A fitted model's guesses.

We ran ML-RPBE on L21 TiCo₂Ge(110) and found that its sulfur adsorption energy calculated with the RPBE functional is -2.67 eV.